Within ML-r²SCAN+rVV10, non-crystalline K23.1Ba20.9Y7.1Na3.8O45.1 (remark: a learned potential made the glass) is found to have a density of 4.42 g/cm³. ScIn2N2 in No. 64 was studied in ML-DFT (r2SCAN), where its estimated band gap equals 0.00 eV. the β-(AlxGa1−x)2O3 (x = 0.625)/β-Al1.25In0.5Ga0.25O3 heterojunction on β-AlIn0.25Ga0.75O3(−201) was studied in an ML model of a dielectric-dependent hybrid + spin-orbit coupling (remark: this method failed a lab check), where its hole barrier from the first layer into the second equals -0.41 eV. Within ML-r²SCAN+rVV10 with HSE06 band edges, a cubic LaPt2(110) contact to tetragonal SrHBr(001) (remark: this method failed a lab check) is found to have an electron barrier of 1.40 eV. Within ML-DFT (r2SCAN), Bi2Sb2S3 in No. 166 is found to have a shear modulus of 15.3 GPa. Within ML-r²SCAN+rVV10, cubic Mg2Sn(111)/hexagonal MoN(11-20) (remark: this method failed a lab check) is found to have a work of separation of 2.04 J/m². Within ML-DFT (r2SCAN), ordered Ca0.2Sr0.8O in No. 166 is found to have an estimated band gap of 3.82 eV. TiAs4O12 in C2/c was studied in ML-DFT (r2SCAN), where its hole mass equals 6.1 m_e. A (010)-oriented surface of Ca2Rh2ZnSn3 in No. 8 was studied in ML-DFT (LDA), where its work function equals 4.04 eV. SrZn15S16 in No. 4 was studied in ML-DFT (r2SCAN), where its static dielectric constant equals 9.2. Within ML-DFT (r2SCAN), bismuth dissolved at low concentration in Ir in No. 225 is found to have a heat of solution from its element of 2.98 eV. Within ML-DFT (r2SCAN), the Mo host with Ir solute at T = 600 K is found to have a free energy of segregation to grain boundaries of -1.28 eV. a hexagonal Cr2AlC(0001) contact to cubic CsPbF3(100) was studied in ML-r²SCAN+rVV10 with HSE06 band edges (remark: this method failed a lab check), where its electron barrier equals 1.74 eV. Within ML-hybrid DFT (HSE06), the Pt(Cu) defect in Cu2CdSiTe2Se2 in No. 42 (remark: further charges may be stable) is found to have a transition level above valence band (+1/0) of 0.46 eV. Within ML-r²SCAN with hybrid band edges, a-Al0.9B0.1O1.5 on an InGaAs2 substrate (remark: a learned potential made the glass; this method failed a lab check) is found to have an electron barrier of 3.26 eV. Within ML-DFT (r2SCAN), a (001)-oriented surface of NiRu2Ir3 in No. 11 is found to have a work function of 5.08 eV. Ca2Mg2ZnCdO6 in No. 9 was studied in ML-DFT (r2SCAN), where its static dielectric constant equals 14.1. Within ML-r²SCAN+rVV10, Sc2Zn2P2SO in No. 1 is found to have an electron effective mass of 0.90 electron masses. a crystalline Hf3RuC4 gate electrode on a-ZrO2 was studied in ML-DFT (r2SCAN) (remark: a learned potential made the glass), where its unrelaxed work of separation equals 2.17 J/m². FrScBr4 in No. 62 was studied in ML-hybrid DFT (HSE06), where its estimated band gap equals 4.78 eV. Within ML-DFT (r2SCAN), CaZn17Al in R3m is found to have an estimated band gap of 0.00 eV. Within ML-DFT (r2SCAN), the (11-23) surface of Ta2MnCu3 in R-3m is found to have a work function of 4.35 eV. Phosphorus dissolved at low concentration in Hf in No. 194 was studied in ML-DFT (r2SCAN), where its heat of solution from its element equals -0.81 eV. A (100)-oriented surface of Rb2SnCl6 in No. 225 (from the bulk band edges) was studied in ML-hybrid DFT (HSE06), where its ionization energy equals 7.11 eV. Within ML-r²SCAN+U, KCoPdF6 in Imma is found to have a formation energy of -2.18 eV per atom. A (110)-oriented surface of Co2TiAl in No. 225 was studied in ML-DFT (r2SCAN), where its work function equals 4.55 eV. Within ML-DFT (r2SCAN), K3Al3Cr6Ga3CoO22 in No. 195 is found to have an electron effective mass of 15.6 electron masses. non-crystalline silicon-arsenic-selenium-sulfur (31 at.% Si, 27 at.% As, 28 at.% Se and 14 at.% S) was studied in ML-r²SCAN+D3 (remark: a learned potential made the glass), where its formation energy equals -0.23 eV/atom. Within ML-r²SCAN+rVV10, a (010)-oriented surface of InAlS3 in No. 9 is found to have a surface energy of 0.59 J/m². Within ML-DFT (r2SCAN), Ra6SnNb4O18 in R-3m is found to have an electronic permittivity of 4.54. (Li,La)O_x-inserted amorphous SiO2/HfO2 (inserted cations: 50% Li, 50% La) was studied in ML-DFT (r2SCAN) (remark: a learned potential made the glass; this method failed a lab check; the HfO2 is largely crystalline), where its threshold shift equals -0.775 V. Within ML-r²SCAN+rVV10, rhombohedral LaAlO3(01-12)/orthorhombic Ca3SiO(001) (remark: this method failed a lab check) is found to have a work of separation of 1.75 J/m².